These calculated values have been blurred a little, so none is exact

Compound  Space group  System  Method  Result
CdTe  F-43m  mobile interstitial H with charge +1, zinc-blende  approximate HSE06  energy barrier for diffusion (excluding formation) (in all three dimensions) 0.42 eV
SnO  -  +1 state of interstitial Fe, tetragonal, unpaired electrons: 3  approximate r2SCAN  diffusion barrier (within the (0 0 1) plane) 0.54 eV